# Learned estimates of DFT results for real and hypothetical materials (not calculations)

We ran ML-r2SCAN meta-GGA on Rh₃Zn₂Si (Cmmm, No. 65) and found that its ΘD is 438 K.
We ran ML-r2SCAN + spin-orbit coupling on Zn4Ga4As3S4N (P-1) and found that its valence-band spin splitting is 0.0 meV.
We ran ML-r2SCAN with HSE06's shift on Hf-Lu-O-N glass (cation ratio Hf:Lu = 87:13, N/(N+O) = 0.3) (remark: a learned potential made the glass; this method failed a lab check) and found that its refractive index at 633 nm is 2.31.
We ran ML-r2SCAN and r2SCAN+rVV10 on SnSF₂ (P2₁/m, No. 11) and found that its largest ωLO among the polar modes is 558 1/cm.